Task: estimate the ML-r2SCAN with hybrid band edges result for 4H-SiC with an a-B0.9Be0.1O1.45 overlayer (remark: a learned potential made the glass; this method failed a lab check).
Answer: conduction band offset (CBO, B0.9Be0.1O1.45 minus 4H-SiC) 3.53 eV

Q: What does ML-r2SCAN with hybrid band edges give for GaN with an a-Ti0.7Ta0.3O1.56N0.39 overlayer (remark: a learned potential made the glass; this method failed a lab check)?
A: The conduction band offset (CBO, Ti0.7Ta0.3O1.56N0.39 minus GaN) is 0.38 eV.

Task: estimate the ML-r²SCAN result for Ca2Ir3ZnSi4 in P-4m2.
Answer: bulk modulus K 140 GPa

Task: estimate the ML-r2SCAN+rVV10 with HSE06 band edges result for SrF2(110) (fluorite structure) covered by Ba(110).
Answer: n-type Schottky barrier 1.33 eV

Q: What does ML-r²SCAN give for crystalline RuTi/a-ZrO2, with 2 interfacial O atoms per nm² (remark: a learned potential made the glass)?
A: The work per unit area to separate the interface without relaxation is 4.11 J m⁻².

Task: estimate the ML-r2SCAN+rVV10 with HSE06 band edges result for LiTaO3(11−20) (lithium niobate structure) covered by Tl(0001).
Answer: n-type Schottky barrier 0.88 eV

Task: estimate the ML-GGA-PBEsol result for a (100)-oriented Hf2Nb3Si4 surface in P21/c, no. 14.
Answer: WF 4.72 eV

Q: What does ML-r²SCAN give for La8Y5In35Fe8 in C2/m?
A: The bulk modulus K is 64 GPa.

Task: estimate the ML model of a learned potential result for glassy Ge21Sb10Se69.
Answer: ρ_mass 4.25 g/cc

Task: estimate the ML-HSE result for the point defect Ba_K in cubic CsK2Sb (remark: further charges may be stable).
Answer: (+/0) thermodynamic transition level above the valence band edge 1.78 eV

Task: estimate the ML-r²SCAN result for DyY7Zr6SeO23 in C2.
Answer: shear modulus 73 GPa

Q: What does an ML model of a learned potential give for glassy Si0.7Ti0.3O1.106N0.596?
A: The ρ_mass is 2.98 g/cc.

Task: estimate the ML-r2SCAN on a learned potential's paths result for migration of the F vacancy in Cs2Bi2(SO3)3F2 in Cm, no. 8 (ion charge: -1, path: the easiest).
Answer: migration barrier 0.46 eV

Task: estimate the ML-r2SCAN+rVV10 with HSE06 band edges result for VN(100) [Fm-3m] on BiVO4(010) [C2/c] (remark: this method failed a lab check).
Answer: n-type Schottky barrier 0.21 eV

Task: estimate the ML model of a learned potential result for glassy As8Sb18Te27Se47.
Answer: ρ_mass 5.17 g/cc

Q: What does ML-r2SCAN with HSE06's shift give for glassy Ge35Se37H28 (remark: a learned potential made the glass; this method failed a lab check)?
A: The predicted optical band gap E_g from the Tauc plot is 1.41 eV.